Estimates, from a fitted model

# ML-estimated volume modulus [GPa]; ML-estimated melting temperature [K]; ML-estimated Debye temperature θ_D [K]; ML-estimated enthalpy of formation [eV/atom]; ML-estimated heat conductivity [W/(m K)]
copper platinum oxide Cu$_3$Pt$_4$O$_8$: 180 1400 287 -0.65 9.0
manganese ruthenium oxide MnRu$_4$O$_8$: 230 1600 476 -1.2 6.2
TbVS$_2$O$_8$: 54 1100 393 -2.3 2.33
EuLuSi$_4$As$_7$: 58 1300 271 -0.55 2.82
Cu$_2$SiO$_4$: 100 1500 479 -1.8 5.4
intermetallic CaSc$_2$: 38 1300 299 -0.04 26.8
intermetallic Fe$_2$MnSn (Fm-3m): 120 1400 321 -0.02 7.0
intermetallic TiCo$_{12}$: 180 1500 438 -0.10 35.4